Note: every value here is a machine-learned estimate of the named method's result; none was calculated or measured. Some random noise has been added.

According to surrogate r2SCAN+rVV10, the relaxed interfacial work of separation for an interface holding 5.3 atoms of O per square nanometre between Cu(111) and MoSi-terminated Mo3Si(001) (remark: this method has passed no lab check, and failed one on pairs that react) equals 2.14 J/m^2.
Modelling the Pt(001)/Li2O(110) boundary decorated with 1.1e15 H atoms per square centimetre (remark: this method failed a lab check: a work of adhesion's change between two substrates) with surrogate r2SCAN+rVV10, one finds that the film-substrate work of separation (including relaxation, with the impurity remaining on the surface where it is more stable) is about 1.8 J/m^2.
Note that the surrogate r2SCAN+rVV10 relaxed work of adhesion for Cr(110) on Na2O(111) with 1.3e15 B atoms per square centimetre where the two meet (remark: this method failed a lab check: a work of adhesion's change between two substrates) is 0.95 J/m^2.
In this work, the relaxed separation work for the Co(0001)/Ta2O5(100) boundary decorated with Cl at 6.2 atoms per nm² (remark: this method failed a lab check: a work of adhesion's change between two substrates) at the surrogate r2SCAN+rVV10 level is 0.4 J/m^2.
Using surrogate DFT (r2SCAN), we find that the film-substrate work of separation (including relaxation, with the impurity remaining on the surface where it is more stable) for the Sn(100)/VC(110) interface after the addition of 0.38 ML of B (remark: not checked against measurements) is 0.5 J/m^2.
Surrogate r2SCAN+rVV10 relaxed work of adhesion for Sr(111) in contact with Ta2C(01-11) across an interface containing 5.0 N atoms per square nanometre (remark: this method has passed no lab check, and failed one on pairs that react): 2.1 J/m^2.
The surrogate DFT (r2SCAN) separation energy per unit area (after relaxation, impurity kept on the side that minimizes the energy) for Cu(001) in contact with TiSi-terminated Ti5Si3(10-11) across an interface containing H at 0.74 monolayer coverage (remark: not checked against measurements) is about 1.8 J/m^2.
